compound; symmetry; case; functional; remark; result
SrCaAl2Se5; Pbcn; at 300 K; ML-r²SCAN+rVV10; -; isotopically pure lattice thermal conductivity 1.10 W/(m K)
As2TeS2; Pnma, orthorhombic; As_{S} center; ML-hybrid DFT (HSE06); further charges may be stable; transition level above valence band (0/-1) 0.48 eV
PrSc3S6(0 0 1) surface; P2_1/m, monoclinic; from the bulk band edges; ML-hybrid DFT (HSE06); 4f levels left out; ionization potential 5.62 eV
NiSi (001)/ZnGa2O4 (110) stack; -; -; ML-r²SCAN+rVV10 with HSE06 band edges; this method failed a lab check; electron barrier 0.69 eV
1L BiOI on an Ir (100) electrode; -; -; ML-r²SCAN+rVV10 with HSE06 band edges; this method failed a lab check; electron barrier -0.34 eV
Pa3Pd3Sb4; I-43d, cubic; -; ML-DFT (r2SCAN); -; electronic permittivity 30.4
BaYbZr2O6; Pmn2_1, orthorhombic; -; ML-DFT (r2SCAN); -; shear modulus 83 GPa
PbInCrCl6; P312, trigonal; -; ML-r²SCAN+U; -; mean electron mass 4.2 electron masses
MnWO4(0 1 0) surface; P2/c, monoclinic; -; ML-r²SCAN+U; -; ionization potential 5.95 eV
Ca2Sc2O5; P-1, triclinic; Va_{O} migration, ion charge: -2, path: the easiest; ML-r²SCAN on a learned potential's paths; -; migration barrier 0.91 eV
TaPd7; I4/mmm, tetragonal; -; ML-DFT (r2SCAN); -; shear modulus 76 GPa
Nb2Rh2GaSb; I-42d, tetragonal; -; ML-DFT (r2SCAN); -; mean electron mass 0.29 electron masses
interface between Na (110) and NiSi (011) (MnP structure); -; -; ML-r²SCAN+rVV10; this method failed a lab check; work of separation 1.58 J/m²
Rh3O3N; P6_3/m, hexagonal; -; ML-r²SCAN, quasi-harmonic to first order; -; mean linear thermal expansion at 300 K by r2SCAN 5.1 10⁻⁶/K
interface between In3Al and a-ZrO2; -; -; ML-DFT (r2SCAN); "a learned potential made the glass; this method failed a lab check"; effective work function 3.82 eV
a-Si0.8Nb0.2O1.8N0.2/Si gate stack; -; -; ML-r²SCAN with hybrid band edges; "a learned potential made the glass; this method failed a lab check"; electron barrier 1.40 eV